Machine-learning estimates, not calculations

According to estimated r2SCAN+rVV10, ScCl3(0001) (R-3)/CaGa4O7(100) (C2/c) has a W_sep of 0.22 J/m^2.

At the estimated r2SCAN+rVV10 level, an Al(001)/valentinite-type Sb2O3(100) stack (remark: this method failed a lab check: a work of adhesion's change between two substrates) shows a W_sep of 0.27 J/m^2.